Machine-learning estimates, not calculations

Q: What does ML-r2SCAN+rVV10 give for Cr(110) on an YAlO3(100) substrate (remark: this method failed a lab check: work of separation)?
A: The work of separation (WoS) is 2.06 J/m².

Q: What does ML-r2SCAN+rVV10 give for Pnma CaTiO3(001) on Pnnm PtO2(100)?
A: The work of separation (WoS) is 2.22 J/m².